chromium(110)/scandium nitride (001) interface by ML-r2SCAN+rVV10 with HSE06 band edges → n-type SBH -0.37 eV
Hf7S5N2 [R-3] by ML-r²SCAN → predicted Eg 0.00 eV
BaTi₃Ga₅ [P2₁/m, monoclinic] by ML-r²SCAN → bulk elastic modulus 73 GPa
Np₃Ta₃Al₂O₁₂ [Pmn2₁, orthorhombic], (1 1 0) facet by ML-r²SCAN → surface energy 1.49 J m-2
YZr2Co2NiSb3 [P3m1] by ML-HSE → predicted Eg 0.97 eV
CsZnScF6 [Imma] by ML-r²SCAN → electron effective mass 1.79 m_e
Ca₂Ni₁₁PdRuRh₁₁ [P3m1, trigonal] by ML-r²SCAN → E_f -0.05 eV per atom
amorphous Ta45Ti23Pb17Hf15 oxide by ML-r2SCAN+rVV10 (remark: a learned potential made the glass) → Young's modulus (Y) 85 GPa